Compound & Method & Remark & Work of separation [J m⁻²] \\
\hline
3R-stacked bilayer WS₂ & ML-r²SCAN+rVV10 & this method failed a lab check & 0.344 \\